Surrogate-model predictions

monoclinic ZrO2, complex of hafnium replacing a zirconium atom and a nickel atom at an interstitial site; surrogate HSE06; reaction energy gain for Hf_Zr(0) + Ni_i(+2) → Hf_Zr–Ni_i(+2) 0.01 eV
fluorite CaF2, substitutional C on the F site next to one Y atom in place of a host Ca atom; surrogate HSE06; binding energy (positive if they attract) (C_F(+1) + Y_Ca(+1) → C_F–Y_Ca(+2)) -0.09 eV